Estimates, from a fitted model

For each compound: ML-estimated lattice constant [Å]; ML-estimated average atomic volume [Å³]
BaCaGe (P$\bar{6}$m2): 5.531 33.3
CsZn4Sb3S12 (R3): 9.32 25.3
EuPd2Si1.85Ge0.15 (I4/mmm): 4.288 17.78
SrOs$_{2}$Si$_{2}$ (I4/mmm): 4.170 17.99
Fe$_{0.94}$Pd$_{0.06}$ (Fm$\bar{3}$m): 6.41 12.20
V8Zn3NiO16 (Fd-3m): 8.17 10.45
MnSnPt0.6Ir0.4 (F-43m): 6.42 19.30
LaMgP (P$\bar{6}$2m): 5.743 24.3
BePtSb (P213): 5.860 16.89
Li$_{3}$W$_{3}$N (Fd$\bar{3}$m): 8.79 12.76
Tb$_{2}$Pt$_{2}$Ca (P4/mbm): 7.76 23.7
Nb$_{4}$GaO$_{8}$ (F$\bar{4}$3m): 9.23 12.15
BiFeNb$_{0.92}$V$_{0.08}$ (F$\bar{4}$3m): 6.36 18.44
Ba3P2S4O3 (P63): 9.87 22.9
K2Cr9S11 (R-3c): 7.34 18.45
Nd4MgSc (F-43m): 8.22 31.1
Nb2SB0.17C0.83 (P63/mmc): 3.378 13.86
Na$_{2}$SrSiS$_{4}$ (R3c): 8.48 22.7
MgSn$_{4}$Ir (I4/mcm): 7.63 21.6
YFe$_{3}$S$_{4}$ (Pm$\bar{3}$n): 6.227 17.41
Au$_{6}$GaHoSi$_{5}$ (P6/mmm): 6.054 17.40
SbP$_{3}$GeO$_{11}$ (R$\bar{3}$c): 9.25 13.29
Ca$_{4}$FeCl$_{2}$O$_{12}$ (R$\bar{3}$m): 7.78 13.41
Nb$_{0.78}$Ti$_{0.22}$FeSb (F$\bar{4}$3m): 6.116 17.19